Estimates for ideal, clean interfaces

ML-estimated r²SCAN+rVV10 predicts that Pnma BaCl2(100) on I41/amd ScVO4(110) has a work per unit area to separate the interface into two free surfaces of 0.7 J m⁻².
ML-estimated r²SCAN+rVV10 predicts that P63/mmc TiSe(10-10) on Fm-3m Yb(100) has a work per unit area to separate the interface into two free surfaces of 1.4 J m⁻².
ML-estimated r²SCAN+rVV10 predicts that hexagonal MgTe(11-20) on cubic FeS$_2$(100) has a work per unit area to separate the interface into two free surfaces of 0.6 J m⁻².
ML-estimated r²SCAN+rVV10 predicts that TiN(001)/TiAl-terminated Ti$_3$AlN(111) (remark: this method has passed no lab check, and failed one on pairs that react) has a reversible work per unit area to separate the interface into two free surfaces of 2.7 J m⁻².
ML-estimated r²SCAN+rVV10 gives K(110) on TaB(111) (CrB structure) (remark: this method has passed no lab check, and failed one on pairs that react) a reversible work per unit area to separate the interface into two free surfaces of 1.1 J m⁻².
ML-estimated r²SCAN+rVV10 gives cubic HfN(100) on cubic HoTe(100) a work per unit area to separate the interface into two free surfaces of 1.3 J m⁻².
ML-estimated r²SCAN+rVV10 predicts that H-phase Ti$_2$AlN(10-10) on tetragonal YPO$_4$(100) (remark: this method failed a lab check: work of separation) has a work per unit area to separate the interface into two free surfaces of 0.6 J m⁻².
ML-estimated r²SCAN+rVV10 gives Fddd TiGe2(010) on Pm-3m RuAl(111) a work per unit area to separate the interface into two free surfaces of 4.8 J m⁻².
ML-estimated r²SCAN+rVV10 predicts that Im-3m K(111) on Pm-3n Nb3Ge(111) has a work per unit area to separate the interface into two free surfaces of 1 J m⁻².
ML-estimated r²SCAN+rVV10 predicts that P6/mmm ZrB2(11-20) on F-43m YNiBi(110) (remark: this method failed a lab check: work of separation) has a work per unit area to separate the interface into two free surfaces of 2.5 J m⁻².
ML-estimated r²SCAN+rVV10 gives tetragonal CrO$_2$(110) on cubic CuI(100) (remark: this method failed a lab check: work of separation) a work per unit area to separate the interface into two free surfaces of 0.7 J m⁻².
ML-estimated r²SCAN+rVV10 gives orthorhombic Sb$_2$Se$_3$(100) on cubic KZnF$_3$(100) a work per unit area to separate the interface into two free surfaces of 0.4 J m⁻².
ML-estimated r²SCAN+rVV10 predicts that R-3c LaAlO3(11-20) on P2/c InTaO4(110) has a work per unit area to separate the interface into two free surfaces of 2.1 J m⁻².
ML-estimated r²SCAN+rVV10 gives FeSi-type PdGa(110) on orthorhombic SrSn(010) a work per unit area to separate the interface into two free surfaces of 1.7 J m⁻².
ML-estimated r²SCAN+rVV10 predicts that cubic ZrRh$_3$(111) on high-temperature BaSiO$_3$(001) (remark: this method failed a lab check: work of separation) has a work per unit area to separate the interface into two free surfaces of 1.4 J m⁻².
ML-estimated r²SCAN+rVV10 predicts that CuZn(110) on Ga2O3(0001) (corundum structure) (remark: this method failed a lab check: a work of adhesion's change between two substrates) has a reversible work per unit area to separate the interface into two free surfaces of 1.4 J m⁻².
ML-estimated r²SCAN+rVV10 predicts that rhombohedral MoB$_2$(10-14) on pyrite CuS$_2$(110) has a work per unit area to separate the interface into two free surfaces of 2.6 J m⁻².
ML-estimated r²SCAN+rVV10 gives hexagonal Ti$_3$Se$_4$(10-10) on MgCu2-type YNi$_2$(110) a work per unit area to separate the interface into two free surfaces of 2.1 J m⁻².
ML-estimated r²SCAN+rVV10 predicts that tetragonal Nb$_5$Si$_3$(100) on bixbyite Lu$_2$O$_3$(100) (remark: this method failed a lab check: work of separation) has a work per unit area to separate the interface into two free surfaces of 2.2 J m⁻².
ML-estimated r²SCAN+rVV10 predicts that orthorhombic Ni$_3$B(010) on orthorhombic PdGe(101) has a work per unit area to separate the interface into two free surfaces of 3.9 J m⁻².
ML-estimated r²SCAN+rVV10 predicts that orthorhombic CoB(001) on orthorhombic HfTe$_5$(010) has a work per unit area to separate the interface into two free surfaces of 1.1 J m⁻².
ML-estimated r²SCAN+rVV10 gives hexagonal Hf$_2$S(0001) on hexagonal WB$_2$(0001) a work per unit area to separate the interface into two free surfaces of 5.9 J m⁻².
ML-estimated r²SCAN+rVV10 gives rhombohedral Ti$_8$C$_5$(01-15) on body-centered cubic Na(110) a work per unit area to separate the interface into two free surfaces of 1.1 J m⁻².
ML-estimated r²SCAN+rVV10 gives rhombohedral Sr$_2$NBr(10-14) on cubic CsPbBr$_3$(110) a work per unit area to separate the interface into two free surfaces of 0.5 J m⁻².